Surrogate-model predictions

Crystal, Functional, Remark, Work of separation [J/m²]
Ce(111) on BiOCl(001) (matlockite structure), ML-r2SCAN+rVV10, this method failed a lab check: a work of adhesion's change between two substrates, 1
Zr(10-10) (P63/mmc)/Y4C5(110) (Pbam) stack, ML-r2SCAN+rVV10, -, 2.7
CuInS2(110) (I-42d)/Sr2Ta2O7(010) (Cmcm) stack, ML-r2SCAN+rVV10, -, 0.8
NiSi2(111) (Fm-3m)/CoAl2O4(110) (Fd-3m) stack, ML-r2SCAN+rVV10, this method failed a lab check: work of separation, 1.5
V6Si5(010) (Ibam)/NbIr(110) (P4/mmm) stack, ML-r2SCAN+rVV10, -, 4.8
Pm-3m PrB6(111) on Cmc21 Si2N2O(010), ML-r2SCAN+rVV10, this method failed a lab check: work of separation, 1.9
TiRu(110) (Pm-3m)/W(111) (Im-3m) stack, ML-r2SCAN+rVV10, -, 4.5
Im-3m W(110) on P63/mmc Nb2GaC(10-10), ML-r2SCAN+rVV10, -, 2.9
Ag3Sn(100) (Pmmn)/BaPd(010) (Cmcm) stack, ML-r2SCAN+rVV10, -, 1.2
Al2O3(0001) (corundum structure)/Sr(001) interface, ML-r2SCAN+rVV10, this method failed a lab check: a work of adhesion's change between two substrates, 1.7
YAg(110) (Pm-3m)/Mg4Ta2O9(0001) (P-3c1) stack, ML-r2SCAN+rVV10, this method failed a lab check: work of separation, 1.2
P6/mmm YSi2(10-11) on Pm-3m NbIr3(110), ML-r2SCAN+rVV10, -, 4.3
Rh2P(111) (Fm-3m)/V2C(010) (Pbcn) stack, ML-r2SCAN+rVV10, -, 4.2
MgTe2(110) (Pa-3)/RbO(001) (Immm) stack, ML-r2SCAN+rVV10, -, 0.4
Fd-3m HfMo2(100) on P-3m1 Ac2O3(01-11), ML-r2SCAN+rVV10, this method failed a lab check: work of separation, 1.8
VTc(111) (Pm-3m)/Cr5B3(112) (I4/mcm) stack, ML-r2SCAN+rVV10, -, 5.3